A fitted model's guesses for real and hypothetical materials:

Within ML-DFT-r2SCAN, NbV2FeCo2Sn2 (F-43m) is found to have a modulus of rigidity of 73 GPa.
Within ML-r2SCAN+rVV10, Sc2Au3P4 (R-3m) is found to have a modulus of rigidity of 31.0 GPa.